Machine-learning estimates, not calculations

W(110) [Im-3m] on top of trigonal Ag2F(10-10); estimated r²SCAN+rVV10; work of separation: 2.6 J/m²
cubic Pt(111) on top of cubic AgI(111)B; estimated r²SCAN+rVV10 (remark: this method failed a lab check: work of separation); work of separation: 1.1 J/m²
tetragonal Sn(101) on top of rhombohedral NiBr2(0001); estimated r²SCAN+rVV10 (remark: this method failed a lab check: work of separation); work of separation: 0.3 J/m²
orthorhombic Pd2B(110) on top of orthorhombic Ba2ZnAs2(010); estimated r²SCAN+rVV10 (remark: this method failed a lab check: work of separation); work of separation: 1.8 J/m²
tetragonal CuInSe2(103) on top of rhombohedral CaSnF6(01-12); estimated r²SCAN+rVV10; work of separation: 0.4 J/m²
hexagonal TiSe(10-10) on top of hexagonal SrPd5(10-10); estimated r²SCAN+rVV10; work of separation: 2.4 J/m²
cubic TmTl(110) on top of tetragonal Ba4As2O(001); estimated r²SCAN+rVV10 (remark: this method failed a lab check: work of separation); work of separation: 0.9 J/m²
cubic LaTe(100) on top of hexagonal BaAgP(10-10); estimated r²SCAN+rVV10 (remark: this method failed a lab check: work of separation); work of separation: 0.8 J/m²
tetragonal Ni2B(110) on top of cubic Mo3Si(111); estimated r²SCAN+rVV10; work of separation: 5.6 J/m²
orthorhombic Gd3GaO6(110) on top of trigonal BaMg2As2(10-11); estimated r²SCAN+rVV10; work of separation: 0.9 J/m²
R-3m PtCoO2(11-20) on I4/mcm Hf2Si(001); estimated r²SCAN+rVV10; work of separation: 4.9 J/m²
R-3m MoB2(10-14) on R-3m Sb(0001); estimated r²SCAN+rVV10; work of separation: 1.2 J/m²